Surrogate-model predictions for real and hypothetical materials

ML-r2SCAN+rVV10 with HSE06 band edges gives the tetragonal SmSF(001)/orthorhombic YF<sub>3</sub>(101) heterojunction (remark: 4f levels left out) a valence band offset E<sub>v</sub>(SmSF) − E<sub>v</sub>(YF<sub>3</sub>) of 4.41 eV. ML-r2SCAN+rVV10 predicts that a neutral S vacancy in EuMo6S8 (space group R-3) (S-rich) has an E<sub>f</sub> of 3.18 eV. an ML model of a dielectric-dependent hybrid+SOC gives BiAlO<sub>3</sub>/KNbO<sub>3</sub> (substrate: KTa<sub>0.5</sub>Nb<sub>0.5</sub>O<sub>3</sub>(001)) (remark: this method failed a lab check) a valence band offset E<sub>v</sub>(BiAlO<sub>3</sub>) − E<sub>v</sub>(KNbO<sub>3</sub>) of 0.42 eV. ML-r2SCAN predicts that tetragonal Ga<sub>3</sub>Zn<sub>4</sub>AgY<sub>2</sub> (space group P-4m2) has an estimated electronic band gap of 0.00 eV. ML-r2SCAN with hybrid band edges gives the Y<sub>0.8</sub>Si<sub>0.2</sub>O<sub>1.6</sub>/Si heterojunction (remark: a learned potential made the glass; this method failed a lab check) an electron barrier height of 1.96 eV. ML-HSE06+SOC gives GaSb/In<sub>x</sub>Al<sub>1−x</sub>As (x = 0.375) (substrate: InP(001)) (remark: this method failed a lab check) a conduction band offset E<sub>c</sub>(In<sub>0.375</sub>Al<sub>0.625</sub>As) − E<sub>c</sub>(GaSb) of -0.21 eV. ML-r2SCAN gives orthorhombic Li<sub>21</sub>Si<sub>32</sub>Ag<sub>3</sub>S<sub>8</sub> (space group Pmn2<sub>1</sub>) a formation enthalpy of -0.51 eV per atom. ML-r2SCAN+rVV10 with HSE06 band edges gives Fm-3m Ir(100) on I-42m Zr3GeO8(001) (remark: this method failed a lab check) a φ<sub>Bn</sub> of 2.05 eV. ML-r2SCAN predicts that the (10-14) surface of Ir3O (space group R-3c) has an electron work function of 5.51 eV. ML-r2SCAN predicts that monoclinic OsMg<sub>2</sub>Na<sub>3</sub>O<sub>6</sub> (space group C2/m) has a conduction-band effective mass of 6.9 m_0. ML-r2SCAN+rVV10 gives monoclinic NdNbO<sub>4</sub>(010)/cubic Cu(110), fit 4 (remark: this method failed a lab check) an interfacial work of separation of 1.12 J m-2. ML-DD-r2SCANH with spin-orbit coupling gives Pb2GeS4 (space group P21) an estimated electronic band gap of 2.54 eV. ML-r2SCAN gives Sc4Rh3Ir (space group I4/mmm) a bulk elastic modulus of 158 GPa. ML-r2SCAN+rVV10 gives Ca2OBr2 (space group Ibam) an effective mass (holes) of 2.19 m_0. ML-HSE06+SOC gives Hg0.6875Mg0.3125S/MgSe on MgS0.3125Se0.6875(001) (remark: this method failed a lab check) a valence band offset E<sub>v</sub>(Hg<sub>0.6875</sub>Mg<sub>0.3125</sub>S) − E<sub>v</sub>(MgSe) of 0.53 eV. ML-HSE06 predicts that orthorhombic Sn<sub>2</sub>ScY<sub>3</sub>C (space group Immm) has an estimated electronic band gap of 0.00 eV.